formula, theory, valence band lineup (BN measured from GaF3) [eV]
hexagonal BN(0001)/GaF3(10-14) heterojunction, ML-r2SCAN+rVV10 with HSE06 band edges, 5.83